formula	theory	interfacial dipole [eV]
I4/m Ba2CaWO6(112) on top of F-43m AlP(110)	ML-r²SCAN+rVV10	-1.94
Pnma YAlO3(001) on top of P42/mnm TiO2(110)	ML-r²SCAN+rVV10	-0.96
P21/m NbSe3(10-1) on top of I-42m Ag2ZnSnS4(103)	ML-r²SCAN+rVV10	-0.49
Fm-3m Co2MnSn(110) on top of Fm-3m KF(100)	ML-r²SCAN+rVV10	1.91
P6/mmm MgB2(10-10) on top of Pnma BaSi2O5(100), fit 2	ML-r²SCAN+rVV10	3.25
P4/nmm CaHCl(001) on top of Pnma NdRhO3(001)	ML-r²SCAN+rVV10	0.05
P6222 NbSi2(10-10) on top of P-43m Cu3VSe4(110)	ML-r²SCAN+rVV10	-0.71
P4/nmm PrOI(001) on C2/c Y2SiO5(10-1)	ML-r²SCAN+rVV10	-0.39
Pnnm FeSe2(010) on top of Pnma BaCeO3(010)	ML-r²SCAN+rVV10	1.22
P63/mmc Ru(0001) on top of R-3m RbTmO2(10-14)	ML-r²SCAN+rVV10	3.42
Pm-3m LuMg(110) on top of P-43m Cu3VSe4(100)	ML-r²SCAN+rVV10	-0.23
F-43m ZnS(110) on R-3c Al2O3(01-12)	ML-r²SCAN+rVV10	0.95